Estimates, from a fitted model

Table. ML-estimated lattice thermal conductivity [W/m·K].
Bi<sub>2</sub>Mg<sub>2</sub>Sr, 4.03
ScBr<sub>2</sub>Ag<sub>3</sub>, 1.11
Ge<sub>0.85</sub>Si<sub>0.15</sub>O<sub>2</sub>, 5.0
rhombohedral Mo<sub>15</sub>Rb<sub>2</sub>Se<sub>19</sub> [R-3c], 1.96
ZrCo3Si4, 10.4
HoMnRu, 8.0
SiAsS<sub>3</sub>, 3.21
TbLi<sub>3</sub>Sb<sub>2</sub>, 2.57